Learned estimates of DFT results for materials that may not exist:

Calculations on the interface between Pd(111) and SrO(001) (rock salt type) with ML-r²SCAN+rVV10 with HSE06 band edges yield an electron barrier of 2.8 eV. Calculations on the interface between Cu(111) and ZrO2(210) (polar orthorhombic hafnia structure) with ML-r²SCAN+rVV10 with HSE06 band edges yield an electron barrier of 2.1 eV. Calculations on K(110) on LiGaO2(100) (β-NaFeO2 structure) with ML-r²SCAN+rVV10 with HSE06 band edges yield an electron barrier of 0.8 eV. With ML-r²SCAN+rVV10 with HSE06 band edges, we obtain for Sc(0001) on ZnO(10−10) (wurtzite structure) an electron barrier of -0.3 eV. With ML-r²SCAN+rVV10 with HSE06 band edges, we obtain for the interface between Zr(0001) and LaScO3(010) (orthorhombic perovskite type) an electron barrier of 1.8 eV. Calculations on the interface between Cu3Au(111) and ScPO4(100) (zircon type) with ML-r²SCAN+rVV10 with HSE06 band edges yield an electron barrier of 2.2 eV. With ML-r²SCAN+rVV10 with HSE06 band edges, we obtain for the interface between Au(001) and ZnGa2O4(001) (spinel type) an electron barrier of 1.5 eV. Calculations on the interface between In(101) and Ti-ended PbTiO3(100) (tetragonal perovskite type) with ML-r²SCAN+rVV10 with HSE06 band edges yield an electron barrier of 0.6 eV. With ML-r²SCAN+rVV10 with HSE06 band edges, we obtain for the interface between Ba(110) and Sc2O3(110) (bixbyite type) an electron barrier of 1.0 eV. With ML-r²SCAN+rVV10 with HSE06 band edges, we obtain for the interface between Na(110) and Nb2O5(110) (B-type pentoxide type) an electron barrier of 0.3 eV. With ML-r²SCAN+rVV10 with HSE06 band edges, we obtain for the interface between Zr(0001) and CaSnO3(001) (orthorhombic perovskite type) an electron barrier of 0.1 eV. With ML-r²SCAN+rVV10 with HSE06 band edges, we obtain for the interface between CuZn(110) and CaSnO3(001) (orthorhombic perovskite type) an electron barrier of 0.7 eV. With ML-r²SCAN+rVV10 with HSE06 band edges, we obtain for the interface between Rh(111) and Sr-ended SrHfO3(101) (orthorhombic perovskite type) an electron barrier of 2.9 eV. With ML-r²SCAN+rVV10 with HSE06 band edges, we obtain for the interface between Cr(110) and LaOCl(001) (matlockite type) an electron barrier of 1.4 eV. With ML-r²SCAN+rVV10 with HSE06 band edges, we obtain for the interface between Os(0001) and AlN(10−10) (wurtzite type) an electron barrier of 3.3 eV. Calculations on La(111) on Ga2O3(100) (β-gallia structure) with ML-r²SCAN+rVV10 with HSE06 band edges yield an electron barrier of 0.0 eV. With ML-r²SCAN+rVV10 with HSE06 band edges, we obtain for the interface between NiAl(110) and Sr-ended SrSnO3(010) (orthorhombic perovskite type) an electron barrier of 0.0 eV. With ML-r²SCAN+rVV10 with HSE06 band edges, we obtain for the interface between Pd(111) and CdF2(111) (fluorite type) an electron barrier of 1.1 eV. Calculations on the interface between Ni(111) and Nb2O5(111) (B-type pentoxide type) with ML-r²SCAN+rVV10 with HSE06 band edges yield an electron barrier of 0.6 eV. Calculations on the interface between Ba(110) and LiTaO3(11−20) (lithium niobate type) with ML-r²SCAN+rVV10 with HSE06 band edges yield an electron barrier of 0.5 eV. With ML-r²SCAN+rVV10 with HSE06 band edges, we obtain for the interface between CoAl(110) and YVO4(100) (zircon type) an electron barrier of 0.4 eV. Calculations on Ni(001) on CaF2(111) (fluorite structure) with ML-r²SCAN+rVV10 with HSE06 band edges yield an electron barrier of 3.7 eV. With ML-r²SCAN+rVV10 with HSE06 band edges, we obtain for the interface between Pt(001) and TiO2(001) (brookite structure) an electron barrier of 1.1 eV. Calculations on the interface between Bi(0001) and Hf-ended SrHfO3(010) (orthorhombic perovskite type) with ML-r²SCAN+rVV10 with HSE06 band edges yield an electron barrier of 3.1 eV.